Compound  Space group  Case  Method  Remark  Result
ML GaTe/Sc(0001) interface  -  -  ML-r2SCAN+rVV10  -  unrelaxed work of separation 2.90 J/m²
Tl2BaO4  Pnma  -  ML-r²SCAN  -  formation energy -1.44 eV/atom
Bi3Hf gate electrode on a-HfO2  -  -  ML-r²SCAN  a learned potential made the glass  unrelaxed work of separation 1.04 J/m²
Sr3FeCoCl2O5  I4/mmm, No. 139  -  ML-HSE  -  electronic permittivity 4.23
Ga4SnO7  Pmn21  (010) surface, from the bulk band edges  ML-r²SCAN  -  ionization energy 7.07 eV
Sr3PtO2(BO3)2  C2/m, No. 12  -  ML-r2SCAN+U  -  formation energy -2.63 eV/atom
RbAg3Mg(CN)6  P312, No. 149  -  ML-HSE  -  predicted band gap 3.98 eV
Au7Pd2  C2/m, No. 12  -  ML-rev-vdW-DF2  -  predicted band gap 0.00 eV
AlYb4Sb4(111) surface  Pnma, No. 62  -  ML-r²SCAN  -  work function 3.69 eV
C2H7ClN4S  P21/c  -  ML-r2SCAN+rVV10  -  formation energy -0.30 eV/atom
ML PtSe2/Ga(010) interface  -  -  ML-r2SCAN+rVV10 with HSE06 band edges  this method failed a lab check  electron barrier 0.89 eV
Pd contact to Si(110), with segregated Hf  -  -  ML-r2SCAN with HSE06 band edges  this method failed a lab check  electron barrier 0.53 eV